Formula; Space group; System; Theory; Remark; Result
KBiSe2; C2/c; -; ML-r2SCAN+rVV10; -; enthalpy of formation -0.86 eV/atom
CdSiNP; I2_12_12_1; neutral vacancy on the P sublattice (V_P), P-rich; ML-r²SCAN; -; defect formation enthalpy ΔH_f 2.87 eV
Rb2AgAlBr6; Fm-3m; -; ML-r2SCAN+rVV10; -; elastic shear modulus 11.8 GPa
Ge0.39Te0.48S0.13 glass; -; -; ML-r2SCAN+D3; a learned potential made the glass; estimated bandgap without tail states 1.03 eV
Sr0.5Pb0.5HfO3/NaTa0.5Sb0.5O3 interface, (001) orientation, at the in-plane lattice constant of LaAl0.75Sc0.25O3; -; -; an ML model of a dielectric-dependent hybrid + spin-orbit coupling; this method failed a lab check; conduction-band edge of NaTa0.5Sb0.5O3 above that of Sr0.5Pb0.5HfO3 -0.01 eV
As2OSe2; C2/m; (4 0 -1) slab; ML-r2SCAN+rVV10; -; surface energy γ 0.25 J m-2
SrMg2Au6O12; C2/c; neutral O vacancy, O-rich; ML-HSE; -; defect formation enthalpy ΔH_f 1.81 eV
Ca3Ti2O7 (100) (Cmc2_1) with a KNbO3 (010) (Amm2) overlayer; -; -; ML-r2SCAN+rVV10 with HSE06 band edges; -; valence-band edge of KNbO3 above that of Ca3Ti2O7 -1.09 eV
amorphous Sb37Te63; -; -; ML-r2SCAN+D3; a learned potential made the glass; estimated bandgap without tail states 0.92 eV
NbAlNi6; Pmm2; -; ML-r²SCAN; -; plasma frequency 2.70 eV
monolayer GeSe on Pd(100); -; -; ML-r2SCAN+rVV10; -; work of adhesion W_adh for rigid separation 2.93 J m-2
Ba2Zr7O16; R-3; N atom occupying an O lattice site (N_O); ML-HSE; further charges may be stable; trap level E_t − E_v (+1/0) 1.80 eV
RbNa2As; Pmmn; (1 0 1) slab; ML-r²SCAN; -; ionization potential (IP) 2.19 eV
In0.9375Al0.0625As0.25P0.75/ZnMgSe (Zn content 12.5%) interface, (001) orientation, at the in-plane lattice constant of ZnTe; -; -; ML-HSE06 + spin-orbit coupling; this method failed a lab check; conduction-band edge of Zn0.125Mg0.875Se above that of In0.9375Al0.0625As0.25P0.75 0.83 eV
YNi2Sr; R-3m; -; ML-r²SCAN; -; K_0 41.7 GPa
Nb2MoRu; Fm-3m; -; ML-r²SCAN; -; elastic shear modulus 110 GPa